ML estimates for real and hypothetical materials (not simulated directly).

## tetragonal BaCa₂LaCo (P4/mmm, no. 123)
ML-r2SCAN results
unscreened plasma frequency: 2.3 eV

## monoclinic CuAu₈Ge₂ (C2/m, no. 12)
ML-r2SCAN results
unscreened plasma frequency: 5.4 eV

## hexagonal VMn₂ (P6₃/mmc, no. 194)
ML-r2SCAN results
unscreened plasma frequency: 1.8 eV

## orthorhombic Sc₃IrPtAl₂Sn₂ (Amm2, no. 38)
ML-r2SCAN results
unscreened plasma frequency: 3.2 eV

## trigonal CaFeRuGa₂ (P3̄m1, no. 164)
ML-r2SCAN results
unscreened plasma frequency: 2.9 eV

## TiBeNbMo2 (R-3m)
ML-r2SCAN results
unscreened plasma frequency: 4.8 eV

## orthorhombic Ti₃Si (Cmcm, no. 63)
ML-r2SCAN results
unscreened plasma frequency: 2.1 eV

## monoclinic Zr₃ScZn₄Pd₄S₁₂ (P2₁/m, no. 11)
ML-r2SCAN results
unscreened plasma frequency: 1.4 eV

## monoclinic Pd₂Pt₈Ge (C2/m, no. 12)
ML-r2SCAN results
unscreened plasma frequency: 3.5 eV

## orthorhombic Fe₂SiAs (Pbca, no. 61)
ML-r2SCAN results
unscreened plasma frequency: 1.4 eV

## LuSc2Pd3Pt7 (P4/mmm)
ML-r2SCAN+rVV10 results
unscreened plasma frequency: 4.3 eV

## BaMg8 (I4/mmm)
ML-r2SCAN results
unscreened plasma frequency: 4.4 eV

## triclinic La₂Mg₅Sc₃Al₂₇Rh₆ (P1, no. 1)
ML-r2SCAN results
unscreened plasma frequency: 2.6 eV

## Sr2As3Si (Fmmm)
ML-r2SCAN results
unscreened plasma frequency: 3.4 eV

## tetragonal In₂NiSn₈ (P4/mmm, no. 123)
ML-r2SCAN results
unscreened plasma frequency: 6.3 eV

## hexagonal SHf₃N₂ (P6₃/mmc, no. 194)
ML-r2SCAN, from the Fermi surface results
mean plasma energy ħω_p: 3.3 eV

## hexagonal CaSrRh (P6̄2m, no. 189)
ML-r2SCAN results
unscreened plasma frequency: 2.4 eV

## tetragonal LaPtMg₂Al₄ (P4/mmm, no. 123)
ML-r2SCAN results
unscreened plasma frequency: 4.6 eV

## tetragonal LaTiCo (P4/nmm, no. 129)
ML-r2SCAN results
unscreened plasma frequency: 4.3 eV

## hexagonal Ca₂FeNi₈AgIr (P6₃/mmc, no. 194)
ML-r2SCAN results
unscreened plasma frequency: 3.1 eV

## TaRh3Zn2 (P4/mmm)
ML-r2SCAN results
unscreened plasma frequency: 4.0 eV

## orthorhombic InRuCu (Pnma, no. 62)
ML-r2SCAN, from the Fermi surface results
mean plasma energy ħω_p: 3.4 eV

## tetragonal ZrCoIrB₂ (P4mm, no. 99)
ML-r2SCAN results
unscreened plasma frequency: 4.2 eV

## orthorhombic LiPt₃Si₆ (Immm, no. 71)
ML-r2SCAN results
unscreened plasma frequency: 4.1 eV

## rhombohedral Mg₄Pt₂AgAu (R3̄m, no. 166)
ML-r2SCAN results
unscreened plasma frequency: 7.4 eV

## LaCaCuGe2Si (R3)
ML-r2SCAN results
unscreened plasma frequency: 2.1 eV

## monoclinic ScFeB₂ (Cm, no. 8)
ML-r2SCAN results
unscreened plasma frequency: 1.7 eV

## Cu3Cd2Ga (R-3m)
ML-r2SCAN results
unscreened plasma frequency: 6.5 eV

## monoclinic SrCaBe₂Sn₂ (Pm, no. 6)
ML-r2SCAN+rVV10 results
unscreened plasma frequency: 1.3 eV

## rhombohedral V₃AuC₂ (R3̄m, no. 166)
ML-r2SCAN results
unscreened plasma frequency: 3.7 eV

## La2CoMn3 (P63/mmc)
ML-r2SCAN results
unscreened plasma frequency: 2.1 eV

## orthorhombic Ga₂InSn₃ (Cmmm, no. 65)
ML-r2SCAN results
unscreened plasma frequency: 9.1 eV